## Mn4Al11 in P-1, #2
ML-r2SCAN meta-GGA results
plasma energy ħω_p: 2.13 eV